Learned estimates of DFT results for materials that may not exist (not first-principles results):

With ML-r2SCAN+rVV10, we obtain for a film of VN(100) (Fm-3m) on AlAs(100) (F-43m) (remark: this method failed a lab check) a work of separation per unit area of 1.26 J m-2. Calculations on the Ir(110)/1L PbI2 junction with ML-r2SCAN+rVV10 yield an energy per unit area to separate the interface into unrelaxed slabs of 1.34 J m-2. Calculations on MgNi3PPd8 (space group P-42m) with ML-r²SCAN yield a ħω_p of 3.34 eV. With ML-r²SCAN, we obtain for CuCo5S8 (space group F-43m) (remark: without LO-TO splitting) a top zone-centre optical mode of 414 1/cm. Calculations on SrSn0.25Ti0.75O3/Sr0.5Pb0.5TiO3 on NaTa0.25Nb0.75O3(001) with an ML model of a dielectric-dependent hybrid with spin–orbit coupling (remark: this method failed a lab check) yield a conduction band offset of Sr0.5Pb0.5TiO3 with respect to SrSn0.25Ti0.75O3 of -0.08 eV. Calculations on a-Bi2O3-TiO2 (molar ratio 65.3:34.7) with ML-r2SCAN+rVV10 (remark: a learned potential made the glass) yield a modulus of elasticity of 52.3 GPa. With ML-r2SCAN with HSE06 band edges, we obtain for As on Se's site in RuPSe (space group P21/c) (remark: further charges may be stable) a (0/-) thermodynamic transition level above the valence band edge of 0.07 eV. Calculations on the Ga(010)/1L antimonene junction with ML-r2SCAN+rVV10 yield an energy per unit area to separate the interface into unrelaxed slabs of 0.97 J m-2. With ML-r2SCAN+D4, we obtain for Li2BaGeS4 (space group I-42m) an estimated E_gap of 2.64 eV. With ML-r2SCAN+rVV10, we obtain for MgAl2As2Se (space group Pmm2) a lattice contribution to the thermal conductivity at 300 K (directional average, single isotope per element, r2SCAN + BTE) of 24.4 W m⁻¹ K⁻¹. With ML-r2SCAN+rVV10, we obtain for ordered In0.25Ga0.75Sb (space group P-43m) (calculated at 300 K) a lattice thermal conductivity κ_pure of isotopically pure material of 18.4 W m⁻¹ K⁻¹. Calculations on KMgSnBr5 (space group Pn-3m) with ML-r2SCAN+rVV10 yield an E_f of -1.36 eV atom⁻¹. Calculations on CuGa4AlTe8 (space group P-42m) with ML-r2SCAN+rVV10 yield an average electron effective mass of 0.28 m0. Calculations on In2Se(AsSe4) (space group Pnma) with ML-r2SCAN+U yield an E_f of -0.42 eV atom⁻¹. With ML-r²SCAN, we obtain for the (100) facet of NaPTeO5 (space group P-1) (from the bulk band edges) an E_vac − E_VBM of 6.29 eV. Calculations on AgU3O8 (space group R-3m) with ML-r2SCAN+U+rVV10 yield an E_f of -3.08 eV atom⁻¹. Calculations on NaSrCeTe2Se7 (space group P21) with ML-r2SCAN+rVV10 yield an E_f of -1.06 eV atom⁻¹. With ML-r²SCAN, we obtain for the neutral F vacancy (V_F) in alpha-GaF3 (F-rich) a defect formation energy of 5.84 eV. With ML-HSE06 with spin–orbit coupling, we obtain for the interface of In0.5Ga0.5As0.9375Sb0.0625 with InAlAs (In content 87.5%) (substrate: In0.875Al0.125As(001)) (remark: this method failed a lab check) a valence band offset of In0.5Ga0.5As0.9375Sb0.0625 with respect to In0.875Al0.125As of 0.22 eV. With ML-r2SCAN+rVV10 with HSE06 band edges, we obtain for the W vacancy (V_W) in ordered WSe0.5S1.5 (space group P-1) (remark: further charges may be stable) a (0/-) thermodynamic transition level above the valence band edge of 0.46 eV. With an ML model of a calculation of effective masses (r2SCAN on HSE06's structure, without spin-orbit coupling), we obtain for NaCd2BS4 (space group Pnma) an average hole effective mass of 1.58 m0. With an ML model of a dielectric-dependent hybrid with spin–orbit coupling, we obtain for the interface of β-(In0.125Ga0.875)2O3 with β-Al0.25In0.25Ga1.5O3 (substrate: β-AlGaO3(−201)) (remark: this method failed a lab check) a valence band offset of β-In0.25Ga1.75O3 with respect to β-Al0.25In0.25Ga1.5O3 of 0.02 eV. Calculations on the interface of InGaAs (In content 87.5%) with HgMgSe (Hg content 43.75%) (substrate: InP(001)) with ML-HSE06 with spin–orbit coupling (remark: this method failed a lab check) yield a conduction band offset of Hg0.4375Mg0.5625Se with respect to In0.875Ga0.125As of 0.22 eV. With ML-HSEsol, we obtain for Na2W4O13 (space group P-1) an estimated E_gap of 3.60 eV. Calculations on AgVNO5 (space group P21/c) with ML-r2SCAN+U yield a hole effective mass m_h* of 7.4 m0. With ML-r²SCAN, we obtain for CdS(000-1) contacted by Ca an interface energy E_int of -5.19 J m-2. Calculations on the ZrTe2/1L ZrS3 junction with ML-r2SCAN+rVV10 yield an energy per unit area to separate the interface into unrelaxed slabs of 0.27 J m-2. Calculations on S3Se3 (space group R-3) with ML-HSE06 yield an estimated E_gap of 2.26 eV. With ML-r2SCAN+rVV10, we obtain for a film of Sr2Ta2O7(010) (Cmcm) on Hf(0001) (P63/mmc), coincidence cell 4 (remark: this method failed a lab check) a work of separation per unit area of 2.05 J m-2. With ML-HSE06, we obtain for a Nb substitutional on Hf (Nb_Hf) in HfO2 (space group Pca21) (remark: further charges may be stable) a (+/0) thermodynamic transition level above the valence band edge of 3.63 eV. With ML-r2SCAN and HSE06, we obtain for YGeSiH4BrF2 (space group P2/m) a high-frequency dielectric constant of 3.44. With ML-r2SCAN+rVV10 with HSE06 band edges, we obtain for the NiSi2(110)/1L PbI2 junction (remark: this method failed a lab check) an n-SBH of 0.31 eV.